These calculated values have been blurred a little, so none is exact

formula  space group  case  method  remark  result
beta-Ga₂O₃  -  C-Ge pair (C(O)–Ge(Ga))  approximate DFT-HSE06  the host may rearrange around C_O–Ge_Ga(+7); C_O–Ge_Ga(+7) may not be converged; C_O(+5) may not be converged  binding energy (positive if they attract) (C_O(+5) + Ge_Ga(+1) + h⁺ → C_O–Ge_Ga(+7)) -0.32 eV
hexagonal GaN  -  Mn-vacancy pair (Mn(Ga)–V(N))  approximate DFT-HSE06  -  binding energy (positive if they attract) (Mn_Ga(+2) + v_N(+1) → Mn_Ga–v_N(+3)) 0.24 eV
m-ZrO₂  -  Hf-F pair (Hf(Zr)–Fᵢ)  approximate DFT-HSE06  Hf_Zr–F_i(+1) can rearrange into a lower defect; Hf_Zr–F_i can rearrange into a lower defect; F_i(+1) can rearrange into a lower defect; F_i can rearrange into a lower defect  binding energy (positive if they attract) (Hf_Zr(0) + F_i(+1) → Hf_Zr–F_i(+1)) 0.08 eV
wurtzite ZnO  -  Li-Mg pair (Li(Zn)–Mg(Zn))  approximate DFT-HSE06  a level of Li_Zn(0) may be missing; Li_Zn probably holds its hole too weakly here  binding energy (positive if they attract) (between neutral defects) -0.39 eV
ordered Hf₀.₅Zr₀.₅O₂  Pc  Al-Sr pair (Al(Zr)–Sr(Hf)), alloy with ordered site occupancy  approximate DFT-HSE06  the host may rearrange around Al_Zr–Sr_Hf(0)  binding energy (positive if they attract) (between neutral defects) 1.82 eV
wurtzite AlN  P63mc  C on N's site next to interstitial H  approximate DFT-HSE06  -  binding energy (positive if they attract) (C_N(-1) + H_i(-1) → C_N–H_i(-2)) -0.53 eV
monoclinic HfO2  P21/c  Nb on Hf's site next to a vacancy of O  approximate DFT-HSE06  -  binding energy (positive if they attract) (Nb_Hf(+1) + v_O(+2) → Nb_Hf–v_O(+3)) -0.53 eV